Machine-learning estimates, not calculations

Within ML-predicted HSE06, a Ga_Ti-Y_Ti pair in anatase TiO2 is found to have a binding energy of the complex (neutral defects, isolated defects minus complex) of 0.71 eV. Within ML-HSE06, a Mn_Ga-Ti_Ga pair in GaN (remark: shallow levels aren't counted) is found to have a (+/0) CTL above the VBM of 1.14 eV. A Be_Si-Sn_C pair in 3C-SiC was studied in estimated HSE06, where its binding energy of the complex (Be_Si[0] + Sn_C[2+] ⇌ (Be_Si–Sn_C)[2+], isolated defects minus complex) equals 3.23 eV. Ca on In's site next to interstitial Li in bixbyite In2O3 (Ia-3) was studied in ML-estimated HSE06, where its binding energy of the complex (neutral defects, isolated defects minus complex) equals 2.55 eV.